# Approximate values from a learned model for real and hypothetical materials

Ga5AgP4Se6 [P21/m] by ML-DFT-r2SCAN (remark: without LO-TO splitting) -> top optical phonon 432 cm⁻¹
KZnSb [Pmmn] by ML-DFT-HSE06 -> predicted band gap 0.72 eV
In0.625Ga0.375As/Zn0.25Mg0.75Te on CdTe(001) by ML-HSE06+SOC (remark: this method failed a lab check) -> hole barrier from the first layer into the second 0.91 eV
NiSi2(110) contact to single-layer BiOI by ML-r2SCAN+rVV10 with HSE06 band edges (remark: this method failed a lab check) -> electron barrier -0.22 eV